ML-r2SCAN+rVV10 predicts that a neutral vacant Ag site in Rb6Ag3Ta2SbTe12 (C2/c, #15) (Ag-rich) has an E_form of 1.05 eV.
ML-r2SCAN predicts that the (001) facet of Ca4MgTe5 (I4/m, #87) has an ionisation energy of 4.98 eV.
ML-r2SCAN+U predicts that CsFe30CoNi2O38 (Ccce, #68) has an estimated E_gap of 1.17 eV.
ML-r2SCAN gives Y3ScAu4 (P4/mmm, #123) a shear modulus of elasticity of 34.0 GPa.
an ML model of a dielectric-dependent hybrid+SOC predicts that the Ba0.5Sr0.5Zr0.25Sn0.75O3/KNbO3 heterojunction grown on SrZr0.25Sn0.75O3(001) (remark: this method failed a lab check) has an electron barrier from Ba0.5Sr0.5Zr0.25Sn0.75O3 into KNbO3 of -1.73 eV.
ML-r2SCAN gives AgCsS3 (P21/c, #14) an E_form of -0.53 eV atom⁻¹.
ML-r2SCAN+rVV10 predicts that 88.3Ta2O5–5.8Al2O3–5.8ZrO2 glass (mol%) (remark: a learned potential made the glass) has a modulus of elasticity of 92 GPa.
ML-HSE06 gives a Cl atom occupying an O lattice site in HfV2O7 (Pa-3, #205) (remark: further charges may be stable) a (+/0) level relative to the valence band maximum of 2.92 eV.
an ML model of a dielectric-dependent hybrid+SOC gives the NaxAg1−xSbO3 (x = 0.5)/BaxSr1−xZrO3 (x = 0.5) heterojunction grown on Na0.5Ag0.5SbO3(001) (remark: this method failed a lab check) a hole barrier from Na0.5Ag0.5SbO3 into Ba0.5Sr0.5ZrO3 of 0.88 eV.
an ML model of the study of adsorption in HSE06+D4 (starting from r2SCAN's structures) gives the (1-10) surface of Y17Se24 (P1) an adsorption energy ΔE_H calculated with HSE06+D4 of -0.55 eV.
ML-r2SCAN+rVV10 gives CsCl-type TbZn(100)/orthorhombic Li2PdO2(001) (remark: this method failed a lab check) a W_sep of 3.34 J m⁻².
ML-r2SCAN predicts that Ba7Sb2O12 (R3, #146) has a shear modulus of elasticity of 31.4 GPa.
ML-r2SCAN+rVV10 with HSE06 band edges predicts that a N atom occupying a S lattice site in Zn3TeS2 (Fdd2, #43) (remark: further charges may be stable) has an acceptor ionization energy (0/−) of 0.09 eV.
ML-r2SCAN gives FeSnAs (P4/nmm, #129) an estimated E_gap of 0.00 eV.
ML-r2SCAN gives a WIr contact to CdSe(0001) an interfacial energy per unit area (γ_int) of 1.46 J m⁻².
ML-r2SCAN gives a-SiO2/(Rb,Ta)O_x/a-HfO2 (interlayer with Rb:Ta = 50:50 and 10.9×10¹⁴ cations cm⁻²) (remark: a learned potential made the glass; this method failed a lab check; the HfO2 is largely crystalline) a threshold voltage shift ΔV_th of -1.183 V.